Output of a DFT surrogate for materials that may not exist

AsPdYb in P-62m, No. 189; ML-r²SCAN; Poisson ratio: 0.313
AuGa3Y2 in Pmm2, No. 25; ML-r²SCAN; Poisson ratio: 0.250